Estimates, from a fitted model

Columns: ML-estimated indentation hardness [GPa]; ML-estimated thermal conductivity κ [W/m·K]; ML-estimated Debye temperature Θ_D [kelvin]; ML-estimated fusion temperature [kelvins]
W5Bi3 = 4.35, 8.5, 207, 1698
Pt2As = 3.25, 14.5, 198, 1301
MgS1.6Se0.4 = 3.97, 3.03, 398, 1217
Co0.1Ta0.9C = 23.9, 20.4, 535, 3093
Gd3S2NO = 5.5, 2.15, 293, 2026
Ti0.8W0.2C = 33.5, 28.9, 795, 3234
Mg2OTe = 2.87, 3.71, 302, 1638
HfTaTiCrWC5 = 26.1, 12.8, 590, 2829
RhSi2 = 9.0, 42.1, 391, 1582
LiCa2FeGe2 = 4.16, 2.07, 316, 1279
Ru0.89Os0.08Ir0.03As1.7P0.3 (#58) = 9.9, 9.5, 454, 1485
MgCo2Sb2(PO4)6 = 6.1, 2.78, 498, 1283
VBi = 2.13, 7.2, 204, 1311
GdSnIr = 4.81, 8.9, 235, 1976
Be0.16Cu0.84O = 5.5, 5.1, 364, 1469
Ho2B5 = 15.9, 33.2, 564, 2667
BRh2 = 7.4, 20.0, 371, 1614
AgB6 = 23.0, 31.8, 768, 1784
EuB5.82As0.18 = 24.1, 16.8, 611, 2509
FeBi = 2.18, 7.4, 202, 1089
ZrCu2Rh = 4.57, 34.1, 317, 1486
MgSbRh3 = 4.80, 19.6, 298, 1604
SeNbTiVZr (#229) = 5.9, 10.1, 335, 1873
Y3Pt4 = 4.86, 10.7, 223, 1874
CrFeSi4 = 10.4, 6.8, 725, 1519
thallium tribromide = 0.394, 0.433, 104, 427
Mn3Ag2V2CO11 = 3.82, 1.40, 363, 1175
TiPt2 = 4.21, 22.8, 309, 2098
LaAl5 = 3.45, 32.3, 416, 1431
Pr5Y3O12 = 7.4, 2.87, 397, 2370
La5Se4 = 2.65, 6.5, 215, 1887
YbI2 = 0.71, 0.99, 120, 1082